Estimated by a model fitted to DFT

{"compound": "cubic ZrMo2(100)/tetragonal SrMoO4(001)", "method": "ML-r2SCAN+rVV10", "remark": "this method failed a lab check: work of separation", "work of separation [J/m²]": 2.47}